1. Y4Co3As in Pmm2: ML-r2SCAN plasma frequency 1.55 eV
2. Zn4Bi in I4/m: ML-r2SCAN plasma frequency 8.05 eV
3. CaAg2Ir6 in Immm: ML-r2SCAN plasma frequency 3.84 eV
4. Zr8VFe8Cu7 in R-3: ML-r2SCAN plasma frequency 2.23 eV
5. Hf2Sc2Pb2CN in R-3m: ML-r2SCAN plasma frequency 4.49 eV
6. Mg2Nb2Bi3Se8 in R-3m: ML-r2SCAN+rVV10 plasma frequency 1.96 eV
7. HfAl2Mg in P4/mmm: ML-r2SCAN plasma frequency 5.49 eV
8. Ti3V5Si4 in Pm: ML-r2SCAN plasma frequency 2.21 eV
9. LaCo6Ag in Amm2: ML-r2SCAN, from the Fermi surface mean free-carrier plasma frequency ω_pl 3.30 eV
10. Ru4CrMn3 in P4/mmm: ML-r2SCAN plasma frequency 4.05 eV
11. La3Pd3Mg8 in C2/m: ML-r2SCAN plasma frequency 3.02 eV
12. Mn2RhCu3 in P4/mmm: ML-r2SCAN plasma frequency 4.17 eV
13. LiSn2As2 in R-3m: ML-r2SCAN plasma frequency 3.35 eV
14. Ca2Al5Sn in Pbam: ML-r2SCAN plasma frequency 5.34 eV
15. Mn3BeB8 in P-62m: ML-r2SCAN plasma frequency 2.50 eV
16. Hf2NiSe5 in Cmcm: ML-r2SCAN+rVV10 plasma frequency 0.79 eV
17. ScIr5Al4 in P4/mmm: ML-r2SCAN plasma frequency 4.26 eV
18. Ga3GeN4 in Pm-3m: ML-r2SCAN plasma frequency 5.68 eV
19. La3Zn6Te2Ir9Ru in Pmc21: ML-r2SCAN+rVV10 plasma frequency 2.42 eV
20. La3Y6Si14Sn7Pd6 in I-4m2: ML-r2SCAN plasma frequency 2.76 eV
21. Ba2CaPd4In3 in P-4m2: ML-r2SCAN plasma frequency 3.66 eV
22. HfAgGa in P4/nmm: ML-r2SCAN plasma frequency 4.08 eV
23. Sr4Co4Al in C2/m: ML-r2SCAN plasma frequency 1.90 eV
24. AuLa2AlN in P-6m2: ML-r2SCAN+rVV10 plasma frequency 3.22 eV